Learned estimates of DFT results for known or invented materials.

Sr₂Ga₅Cu₁₈Si₈Ni(101̄0) surface in P3̄m1, trigonal by ML-r2SCAN meta-GGA => work function 4.0 eV
HfAu₄(1 2 1) surface in I4/m, tetragonal by ML-r2SCAN meta-GGA => work function 4.8 eV
Sc₂Mo₂C₃(1 0 0) surface in C2/m, monoclinic by ML-r2SCAN meta-GGA => work function 4.7 eV
Pb₃Ru₃O₁₀(1 0 0) surface in Imm2, orthorhombic by ML-r2SCAN meta-GGA => work function 5.1 eV
Pt₃V(1 1 0) surface in C2/m, monoclinic by ML-r2SCAN meta-GGA => work function 5.0 eV
Ti₂Mo₂P₃(2 0 1) surface in C2/m, monoclinic by ML-r2SCAN meta-GGA => work function 4.2 eV
ErPt(1 0 0) surface in Pm3̄m, cubic by ML-r2SCAN meta-GGA => work function 4.3 eV
Ba₃Zn₆Cu₆SiPt₄(1 0 0) surface in P4/nmm, tetragonal by ML-r2SCAN meta-GGA => work function 3.4 eV